ML estimates for real and hypothetical materials

When monolayer PtSe2 on CuZn(110) is calculated with ML-r2SCAN+rVV10 with HSE06 band edges (remark: this method failed a lab check), the electron barrier is 0.9 eV.

When BiOCl monolayer on a TiS<sub>2</sub> electrode is calculated with ML-r2SCAN+rVV10 with HSE06 band edges (remark: this method failed a lab check), the electron barrier is 1.3 eV.

We ran ML-r2SCAN+rVV10 with HSE06 band edges on monolayer BiOBr on TiC(100) (remark: this method failed a lab check) and found that its electron barrier is -0.2 eV.

We ran ML-r2SCAN+rVV10 with HSE06 band edges on GaS monolayer on a Pt(100) electrode (remark: this method failed a lab check) and found that its electron barrier is 1.1 eV.

When monolayer SnS2 on Ni(110) is calculated with ML-r2SCAN+rVV10 with HSE06 band edges (remark: this method failed a lab check), the electron barrier is 0.6 eV.

When MoTe<sub>2</sub> monolayer on an Ag(100) electrode is calculated with ML-r2SCAN+rVV10 with HSE06 band edges (remark: this method failed a lab check), the electron barrier is 0.5 eV.

We ran ML-r2SCAN+rVV10 with HSE06 band edges on MoSSe monolayer (S side down) on a VSe<sub>2</sub> electrode (remark: this method failed a lab check) and found that its electron barrier is 0.8 eV.

When BiOCl monolayer on a TiSe<sub>2</sub> electrode is calculated with ML-r2SCAN+rVV10 with HSE06 band edges (remark: this method failed a lab check), the electron barrier is 0.8 eV.

When ZrS<sub>3</sub> monolayer on a TaN(100) electrode is calculated with ML-r2SCAN+rVV10 with HSE06 band edges (remark: this method failed a lab check), the electron barrier is 0.1 eV.

We ran ML-r2SCAN+rVV10 with HSE06 band edges on WSSe monolayer (S side down) on a Mo(110) electrode (remark: this method failed a lab check) and found that its electron barrier is 0.6 eV.

When MoSSe monolayer (S side down) on a PtTe electrode is calculated with ML-r2SCAN+rVV10 with HSE06 band edges (remark: this method failed a lab check), the electron barrier is 0.6 eV.

We ran ML-r2SCAN+rVV10 with HSE06 band edges on GaSe monolayer on an Au(111) electrode (remark: this method failed a lab check) and found that its electron barrier is 1.0 eV.

We ran ML-r2SCAN+rVV10 with HSE06 band edges on ZrS<sub>2</sub> monolayer on a Pd(100) electrode (remark: this method failed a lab check) and found that its electron barrier is 0.6 eV.

We ran ML-r2SCAN+rVV10 with HSE06 band edges on monolayer GaTe on Ta(110) (remark: this method failed a lab check) and found that its electron barrier is 0.7 eV.

We ran ML-r2SCAN+rVV10 with HSE06 band edges on HfSe<sub>2</sub> monolayer on a Re(0001) electrode (remark: this method failed a lab check) and found that its electron barrier is 0.2 eV.

We ran ML-r2SCAN+rVV10 with HSE06 band edges on MoSe<sub>2</sub> monolayer on a Tl(0001) electrode (remark: this method failed a lab check) and found that its electron barrier is 0.4 eV.

When monolayer MoS2 on NbN(100) is calculated with ML-r2SCAN+rVV10 with HSE06 band edges (remark: this method failed a lab check), the electron barrier is 0.3 eV.

We ran ML-r2SCAN+rVV10 with HSE06 band edges on GeSe monolayer on a Cd(0001) electrode (remark: this method failed a lab check) and found that its electron barrier is 0.7 eV.

We ran ML-r2SCAN+rVV10 with HSE06 band edges on Bi<sub>2</sub>Se<sub>3</sub> monolayer on a Pd(111) electrode (remark: this method failed a lab check) and found that its electron barrier is -0.5 eV.

When MoS<sub>2</sub> monolayer on a Pd(100) electrode is calculated with ML-r2SCAN+rVV10 with HSE06 band edges (remark: this method failed a lab check), the electron barrier is 0.9 eV.

We ran ML-r2SCAN+rVV10 with HSE06 band edges on α-In<sub>2</sub>Se<sub>3</sub> monolayer (tetrahedral In down) on a VS<sub>2</sub> electrode (remark: this method failed a lab check) and found that its electron barrier is 1.3 eV.

When PtTe<sub>2</sub> monolayer on a VS<sub>2</sub> electrode is calculated with ML-r2SCAN+rVV10 with HSE06 band edges (remark: this method failed a lab check), the electron barrier is 0.9 eV.

When PdSe<sub>2</sub> monolayer on an Ir(111) electrode is calculated with ML-r2SCAN+rVV10 with HSE06 band edges (remark: this method failed a lab check), the electron barrier is 1.1 eV.

When GeS monolayer on a Pb(100) electrode is calculated with ML-r2SCAN+rVV10 with HSE06 band edges (remark: this method failed a lab check), the electron barrier is 0.9 eV.